Predictions of a model fitted to DFT for possibly hypothetical materials (not simulated directly).

1. Cu6SiSnO10 [P21/c]: ML-r2SCAN electron effective mass 9 m₀